# Machine-learning estimates for materials that may not exist

LaYSb2O8 (I-4), La vacancy, in the growth that favours it most | ML-r²SCAN+rVV10 with HSE06 band edges (remark: further charges may be stable) | formation energy for EF in the middle of the band gap 4.37 eV